# Machine-learning estimates for known or invented materials (not calculations)

Calculations on FeRh3 on amorphous ZrO2 with ML-r²SCAN (remark: a learned potential made the glass) yield an unrelaxed work of separation of 1.78 J/m2.
Calculations on K$_{2}$AgAlSb$_{2}$ in Ibam, no. 72 with ML-r²SCAN yield a high-frequency dielectric constant ε$_{∞}$ (r2SCAN) of 8.8.
With ML-r²SCAN, we obtain for the (10-17) surface of Ca5Pt2 in R-3m a surface energy per unit area of 0.59 J/m2.
Calculations on amorphous Ti53Si47 oxynitride with 10% N with ML-r²SCAN+rVV10 (remark: a learned potential made the glass) yield a mass density of 3.11 g cm⁻³.
With ML-r²SCAN with HSE06's shift, we obtain for amorphous Si55Ti21La19Sr5 oxide (remark: a learned potential made the glass; this method failed a lab check) an estimated Tauc gap energy E$_{T}$ of 4.62 eV.
Calculations on a neutral missing Sr atom in Sr$_{8}$Sn$_{2}$IrSeN$_{2}$ in Fm$\bar{3}$m, no. 225 (Sr-rich) with ML-r²SCAN yield a ΔE$_{f}$ of 1.86 eV.
Calculations on CaRu2O6 in P-31m with ML-r²SCAN, quasi-harmonic to first order yield an average linear CTE at 300 K (r2SCAN) of 6.1 ppm/K.
With ML-r²SCAN, we obtain for Zn$_{2}$SnSiN$_{4}$ in I$\bar{4}$, no. 82 an incompressibility of 182 GPa.
With ML-r²SCAN, we obtain for crystalline Mo3AlC4 on amorphous ZrO2 (remark: a learned potential made the glass; this method failed a lab check) an effective workfunction Φ$_{eff}$ of 3.92 eV.
With ML-r²SCAN+rVV10, we obtain for a-NaGaGeSe (atomic ratio Na:Ga:Ge:Se = 39:18:15:28) (remark: a learned potential made the glass) a mass density of 4.07 g cm⁻³.
Calculations on the (100) surface of Cr in Pm-3n with ML-r²SCAN yield a surface energy per unit area of 3.67 J/m2.
With ML-r²SCAN+D3, we obtain for a-GaSbTe (atomic ratio Ga:Sb:Te = 77:11:12) (remark: a learned potential made the glass) an estimated electronic band gap ignoring tail states of 1.41 eV.